CeRh3B2 (P6/mmm, #191), neutral V_Rh, Rh-rich by ML-r²SCAN -> formation energy without structural relaxation 3.1 eV
WCr4 (I4/m, #87), neutral V_W, W-rich by ML-r²SCAN -> formation energy without structural relaxation 3.1 eV
Y3Hf6Si5B (P1, #1), neutral V_Si, Si-rich by ML-r²SCAN -> formation energy without structural relaxation 3.6 eV
TiB12 (P3m1), neutral Ti vacancy, Ti-rich by ML-r²SCAN -> formation energy without structural relaxation 4.9 eV
Ti7Ge (I41/amd, #141), neutral V_Ti, Ti-rich by ML-r²SCAN -> formation energy without structural relaxation 2.0 eV
CrP (chromium monophosphide) (Pnma, #62), neutral V_Cr, Cr-rich by ML-r²SCAN -> formation energy without structural relaxation 2.0 eV
CaCu2As2 (P4/nmm), neutral Ca vacancy, Ca-rich by ML-r²SCAN -> formation energy without structural relaxation 3.7 eV
La3FeSi3 (C2/m, #12), neutral V_La, La-rich by ML-r²SCAN -> formation energy without structural relaxation 3.1 eV